Surrogate-model predictions

* mullite-type Bi2Al4O9(010) covered by tetragonal CuGaS2(101): surrogate r2SCAN+rVV10 separation work 0.36 J m-2
* orthorhombic BaPbO3(001) covered by orthorhombic ScAlN2(010) [wurtzite (10-10)]: surrogate r2SCAN+rVV10 separation work 2.28 J m-2
* monoclinic ZnSiO3(110) covered by cubic TmMg(100): surrogate r2SCAN+rVV10 (remark: this method failed a lab check: work of separation) separation work 2.79 J m-2
* tetragonal ZrAl3(001) covered by cubic ScPt3(111): surrogate r2SCAN+rVV10 separation work 4.1 J m-2
* R-3m As(0001) on Fd-3m ScNi2(111): surrogate r2SCAN+rVV10 separation work 2.28 J m-2
* Cmcm CaAg(001) on Fm-3m Rh(110): surrogate r2SCAN+rVV10 separation work 3.13 J m-2
* cubic ScPt3(110) covered by hexagonal LaCu2(10-11): surrogate r2SCAN+rVV10 separation work 4.03 J m-2
* orthorhombic AlGaN2(100) [wurtzite (11-20)] covered by C49 ZrSi2(010): surrogate r2SCAN+rVV10 (remark: this method failed a lab check: work of separation) separation work 3.24 J m-2
* cubic Rb2Te(111) covered by hexagonal Zr(0001): surrogate r2SCAN+rVV10 (remark: this method failed a lab check: work of separation) separation work 0.66 J m-2
* bcc Mo(110) covered by orthorhombic Ir2Si(010): surrogate r2SCAN+rVV10 separation work 5.85 J m-2
* tetragonal LaOF(001) covered by hexagonal NbB2(10-11): surrogate r2SCAN+rVV10 (remark: this method failed a lab check: work of separation) separation work 1.34 J m-2
* Pm-3m LaPb3(110) on Fm-3m NaCl(100): surrogate r2SCAN+rVV10 (remark: this method failed a lab check: work of separation) separation work 0.35 J m-2